Within ML-r²SCAN+rVV10, a-Al$_{0.77}$Si$_{0.23}$O$_{1.215}$N$_{0.267}$ (remark: a learned potential made the glass) is found to have a modulus of elasticity in tension of 158 GPa. Within ML-r²SCAN+rVV10, amorphous In87P13 oxide (remark: a learned potential made the glass) is found to have a modulus of elasticity in tension of 97 GPa. Within ML-r²SCAN+rVV10, a-Ni$_{35}$Si$_{18}$Se$_{47}$ (remark: a learned potential made the glass) is found to have a modulus of elasticity in tension of 37.3 GPa. Within ML-r²SCAN+rVV10, amorphous 53.4HfO$_{2}$·13.6La$_{2}$O$_{3}$·22.7ZrO$_{2}$·10.2SiO$_{2}$ (remark: a learned potential made the glass) is found to have a modulus of elasticity in tension of 117 GPa. Within ML-r²SCAN+rVV10, amorphous Al31Ti24Si23Hf22 oxide (remark: a learned potential made the glass) is found to have a modulus of elasticity in tension of 116 GPa. amorphous Zr58Ge20Ta17Nb5 oxide was studied in ML-r²SCAN+rVV10 (remark: a learned potential made the glass), where its modulus of elasticity in tension equals 111 GPa. a-As$_{8}$Sb$_{46}$Te$_{12}$Se$_{34}$ was studied in ML-r²SCAN+rVV10 (remark: a learned potential made the glass), where its modulus of elasticity in tension equals 22.4 GPa. amorphous Si52Y36Al12 oxide was studied in ML-r²SCAN+rVV10 (remark: a learned potential made the glass), where its modulus of elasticity in tension equals 91 GPa. Within ML-r²SCAN, Zr$_{55}$Ti$_{10}$Si$_{35}$ metallic glass (remark: a learned potential made the glass; the modulus is about 15% above a fully relaxed glass's) is found to have a modulus of elasticity in tension of 131 GPa. Within ML-r²SCAN+rVV10, a-Si$_{56}$C$_{44}$ (density 2.310 g/cm³) (remark: a learned potential made the glass) is found to have a modulus of elasticity in tension of 168 GPa. amorphous 37ZrO$_{2}$·37HfO$_{2}$·18BaO·8GeO$_{2}$ was studied in ML-r²SCAN+rVV10 (remark: a learned potential made the glass), where its modulus of elasticity in tension equals 102 GPa. Within ML-r²SCAN+rVV10, amorphous 76.4SiO$_{2}$·12.4Ta$_{2}$O$_{5}$·5.6TiO$_{2}$·5.6ZrO$_{2}$ (remark: a learned potential made the glass) is found to have a modulus of elasticity in tension of 67 GPa. Within ML-r²SCAN, Pt$_{65}$Ni$_{35}$ metallic glass (remark: a learned potential made the glass; the modulus is about 15% above a fully relaxed glass's) is found to have a modulus of elasticity in tension of 121 GPa. a-Sn$_{48}$Te$_{21}$Se$_{31}$ was studied in ML-r²SCAN+rVV10 (remark: a learned potential made the glass), where its modulus of elasticity in tension equals 25.8 GPa. Co$_{60}$Fe$_{23}$B$_{17}$ metallic glass was studied in ML-r²SCAN (remark: a learned potential made the glass; the modulus is about 15% above a fully relaxed glass's), where its modulus of elasticity in tension equals 174 GPa. a-Al$_{29}$Si$_{44}$As$_{17}$Se$_{10}$ was studied in ML-r²SCAN+rVV10 (remark: a learned potential made the glass), where its modulus of elasticity in tension equals 82 GPa. a-Si$_{26}$Te$_{4}$Se$_{70}$ was studied in ML-r²SCAN+rVV10 (remark: a learned potential made the glass), where its modulus of elasticity in tension equals 11.8 GPa. Within ML-r²SCAN+rVV10, a-Al$_{36}$Ga$_{11}$Ge$_{25}$Se$_{28}$ (remark: a learned potential made the glass) is found to have a modulus of elasticity in tension of 72 GPa. Within ML-r²SCAN+rVV10, amorphous 45TeO$_{2}$·32SiO$_{2}$·23SnO$_{2}$ (remark: a learned potential made the glass) is found to have a modulus of elasticity in tension of 59 GPa. Within ML-r²SCAN+rVV10, amorphous Al72Li22Si6 oxide (remark: a learned potential made the glass) is found to have a modulus of elasticity in tension of 126 GPa. a-Si$_{12}$C$_{75}$H$_{13}$ (density 2.085 g/cm³) was studied in ML-r²SCAN+rVV10 (remark: a learned potential made the glass), where its modulus of elasticity in tension equals 174 GPa. Within ML-r²SCAN+rVV10, amorphous As6S41Te46Si7 (remark: a learned potential made the glass) is found to have a modulus of elasticity in tension of 16.5 GPa. amorphous 87SiO$_{2}$·8.5B$_{2}$O$_{3}$·4.5Al$_{2}$O$_{3}$ was studied in ML-r²SCAN+rVV10 (remark: a learned potential made the glass), where its modulus of elasticity in tension equals 60 GPa. a-Si$_{30}$As$_{21}$Te$_{25}$Se$_{24}$ was studied in ML-r²SCAN+rVV10 (remark: a learned potential made the glass), where its modulus of elasticity in tension equals 19.2 GPa. Within ML-r²SCAN+rVV10, amorphous Fe81Zr19 oxide (remark: a learned potential made the glass) is found to have a modulus of elasticity in tension of 110 GPa. Within ML-r²SCAN+rVV10, amorphous 69.1TiO$_{2}$·21.2Bi$_{2}$O$_{3}$·9.7WO$_{3}$ (remark: a learned potential made the glass) is found to have a modulus of elasticity in tension of 81 GPa. Within ML-r²SCAN, Fe$_{80}$Al$_{11}$Co$_{9}$ metallic glass (remark: a learned potential made the glass; the modulus is about 15% above a fully relaxed glass's) is found to have a modulus of elasticity in tension of 147 GPa. amorphous Fe62B36Ta2 was studied in ML-r²SCAN (remark: a learned potential made the glass; the modulus is about 15% above a fully relaxed glass's), where its modulus of elasticity in tension equals 220 GPa. Within ML-r²SCAN+rVV10, amorphous 61.6SiO$_{2}$·17.6B$_{2}$O$_{3}$·8.2P$_{2}$O$_{5}$·12.6ZnO (remark: a learned potential made the glass) is found to have a modulus of elasticity in tension of 48.2 GPa. amorphous Hf53Al47 oxynitride with 31% N was studied in ML-r²SCAN+rVV10 (remark: a learned potential made the glass), where its modulus of elasticity in tension equals 166 GPa. Within ML-r²SCAN+rVV10, amorphous 87ZrO$_{2}$·13Ta$_{2}$O$_{5}$ (remark: a learned potential made the glass) is found to have a modulus of elasticity in tension of 130 GPa. Within ML-r²SCAN+rVV10, amorphous 50.4In$_{2}$O$_{3}$·22.6GeO$_{2}$·13.5SiO$_{2}$·13.5HfO$_{2}$ (remark: a learned potential made the glass) is found to have a modulus of elasticity in tension of 102 GPa.